Machine-learning estimates, not calculations

Formula	Functional	Work of separation W_sep [J m-2]
AlGaN₂(010) (Pmc2₁) [wurtzite (10-10)]/K₂SnCl₆(100) (Fm3̄m) interface	ML-estimated r²SCAN+rVV10	0.41
R3m InSe(0001) on P-3m1 Pr2O2S(0001)	ML-estimated r²SCAN+rVV10	0.5